Neural-network predictions for known or invented materials (not calculations).

ML-r²SCAN predicts that Ba2Pd5Al5 (Amm2) has a lowest plasma frequency of 2.59 eV. ML-r2SCAN+rVV10 gives Se2RhIrIn2 (Ibam) a lowest plasma frequency of 1.67 eV. ML-r2SCAN+rVV10 gives LaSrSe2 (#160) a lowest plasma frequency of 1.63 eV. ML-r²SCAN gives Ag3Pt3RhPd2 (P-62m) a lowest plasma frequency of 3.63 eV. ML-r²SCAN predicts that Ga2Co3Sn (#194) has a lowest plasma frequency of 2.02 eV. ML-r²SCAN gives Mn3La7Si2 (#69) a lowest plasma frequency of 1.36 eV. ML-r²SCAN predicts that ScAlFe3Pt6Au8 (#156) has a lowest plasma frequency of 2.93 eV. ML-r²SCAN gives Al3ZnMg (P21/m) a lowest plasma frequency of 6.82 eV. ML-r²SCAN predicts that Sc20Mn3Ni4Ir2Ru6 (#166) has a lowest plasma frequency of 1.42 eV. ML-r²SCAN gives Ta2AlB8W2 (#63) a lowest plasma frequency of 3.27 eV. ML-r²SCAN gives FeNi4Al5 (P4/mmm) a lowest plasma frequency of 3.85 eV. ML-r²SCAN predicts that Rh7Al3 (#12) has a lowest plasma frequency of 2.78 eV. ML-r2SCAN+rVV10 predicts that Ba12Ru5Au (#12) has a lowest plasma frequency of 1.38 eV. ML-r²SCAN gives Hf4Th2P (#162) a lowest plasma frequency of 2.27 eV. ML-r²SCAN predicts that LaMg2Ag (#139) has a lowest plasma frequency of 3.08 eV. ML-r²SCAN predicts that Ga12Si4Ni9BiAu3 (#129) has a lowest plasma frequency of 2.80 eV. ML-r²SCAN predicts that Mg9InSn2 (P4/mmm) has a lowest plasma frequency of 6.17 eV. ML-r²SCAN gives YSc2CoRh (#123) a lowest plasma frequency of 2.75 eV. ML-r²SCAN predicts that Sc2RhSi2 (#127) has a lowest plasma frequency of 3.02 eV. ML-r²SCAN gives Y2Ni4AuGe3 (#115) a lowest plasma frequency of 3.36 eV. ML-r²SCAN gives Sc3Tc2Si2 (Pbcm) a lowest plasma frequency of 1.18 eV. ML-r²SCAN gives Rh5RuCo6 (#10) a lowest plasma frequency of 4.67 eV. ML-r2SCAN+rVV10 gives Eu5Sn3 (#193) a lowest plasma frequency of 0.78 eV. ML-r²SCAN predicts that MnRuRhSb (#1) has a lowest plasma frequency of 1.89 eV. ML-r²SCAN gives FeAu2Zn (#143) a lowest plasma frequency of 4.32 eV. ML-r²SCAN predicts that La12Sn5Pb5 (Ibam) has a lowest plasma frequency of 0.84 eV. ML-r²SCAN gives Mg6IrRh5 (#71) a lowest plasma frequency of 6.35 eV. ML-r²SCAN predicts that Ca4PdAu2 (#166) has a lowest plasma frequency of 3.30 eV. ML-r²SCAN predicts that Ti2Rh3Sn5 (#72) has a lowest plasma frequency of 1.60 eV. ML-r²SCAN gives Mo2Ru5GaB2 (#127) a lowest plasma frequency of 1.51 eV. ML-r2SCAN+U predicts that Cu2(BiO4)3 (#167) has a lowest plasma frequency of 1.04 eV. ML-r²SCAN predicts that Zr4Zn3Si2MoPd2 (#149) has a lowest plasma frequency of 1.77 eV.